1. GeN2 (space group Pa-3), Sb_Ge: an ML model of the study of a defect (r2SCAN, against HSE06's band edges) (remark: further charges may be stable) defect's formation energy in mid-gap, under the growth that favours it 2.29 eV
2. IrSbS (space group Pbca), N_S, under the most favorable growth conditions for the defect: ML-r2SCAN with HSE06 band edges (remark: further charges may be stable) formation energy with Fermi level in mid gap 3.09 eV
3. InSrIO6 (space group P-31c), H_i, under the most favorable growth conditions for the defect: ML-r2SCAN with HSE06 band edges (remark: further charges may be stable) formation energy with Fermi level in mid gap 0.19 eV
4. ZnMg5S6 (space group C2), Zn_i, under the most favorable growth conditions for the defect: ML-r2SCAN with HSE06 band edges (remark: further charges may be stable) formation energy with Fermi level in mid gap 1.66 eV